# Values estimated by a neural network

ML-r2SCAN run on Cu2 Pd1 Rh1 Sc4 (R-3m) finished: Young's modulus = 114 GPa
ML-r2SCAN+rVV10 run on C14H15FN4O4 (P-1) finished: Young's modulus = 16 GPa
ML-r2SCAN+U run on Cu2 Hf1 Ta5 (Cmcm) finished: Young's modulus = 142 GPa
ML-r2SCAN+D4 run on Li2Gd2Te4P12O15 (Pm) finished: Young's modulus = 49 GPa
ML-r2SCAN run on As4 Ca2 Pd10 Sr1 Y1 (P4/mmm) finished: Young's modulus = 102 GPa
ML-r2SCAN+rVV10 run on Cd1 H3 N6 O2 P2 (P2_1/c) finished: Young's modulus = 66 GPa
ML-r2SCAN run on H12 K2 Mg1 Sn2 Zn2 (R-3m) finished: Young's modulus = 27 GPa
ML-r2SCAN+U run on Mg2CrTaO6 (R32) finished: Young's modulus = 267 GPa